Rough figures, taken from calculations and perturbed at random.

The CBO (SiH − PdSe2) obtained with approximate r2SCAN+rVV10 with HSE06 band edges for the SiH/PdSe2 vdW heterojunction is about 1.14 eV.
Result for the MoSTe/phosphorene vdW heterojunction, approximate r2SCAN+rVV10 with HSE06 band edges level, CBO (MoSTe − phosphorene): about 0.50 eV.
In approximate r2SCAN+rVV10 with HSE06 band edges, the CBO (MoSe2 − HfNCl) associated with the MoSe2/HfNCl vdW heterojunction is 0.34 eV.
[approximate r2SCAN+rVV10 with HSE06 band edges] The CBO (WTeS − In2Se3-oct) for the WTeS/In2Se3-oct vdW heterojunction is 0.5 eV.
The approximate r2SCAN+rVV10 with HSE06 band edges CBO (SnSe − ZnPS3) for the SnSe/ZnPS3 vdW heterojunction is about -0.4 eV.
In this work, the CBO (GeH − BiTeBr) for GeH on BiTeBr (remark: unreliable, as it has next to no gap) at the approximate r2SCAN+rVV10 with HSE06 band edges level is 2.2 eV.
We consider the MoSTe/MoSeTe vdW heterojunction, for which the approximate r2SCAN+rVV10 with HSE06 band edges CBO (MoSTe − MoSeTe) is about 0.29 eV.
The short answer is that the approximate r2SCAN+rVV10 with HSE06 band edges CBO (BiOI − Mo0.5W0.5Se2) for the BiOI/Mo0.5W0.5Se2 vdW heterojunction is about -1.59 eV.
We report the approximate r2SCAN+rVV10 with HSE06 band edges CBO (HfNI − HfSSe) for HfNI on HfSSe as 1.1 eV.
As for the GeS/GaSe vdW heterojunction, the CBO (GeS − GaSe) with approximate r2SCAN+rVV10 with HSE06 band edges comes out at about 0.27 eV.
What does approximate r2SCAN+rVV10 with HSE06 band edges give for the CBO (SnSe2 − antimonene) of the SnSe2/antimonene vdW heterojunction (remark: unreliable, as it has next to no gap)? -0.6 eV.
According to approximate r2SCAN+rVV10 with HSE06 band edges, the CBO (MgCl2 − HfSe2) for the MgCl2/HfSe2 vdW heterojunction equals 2.96 eV.
Approximate r2SCAN+rVV10 with HSE06 band edges | InSe on GeBi2Te4 | CBO (InSe − GeBi2Te4) | 0.94 eV
Our approximate r2SCAN+rVV10 with HSE06 band edges estimate of the CBO (Sb2Te2Se − In2Se3-tet) for Sb2Te2Se on In2Se3-tet is -0.5 eV.
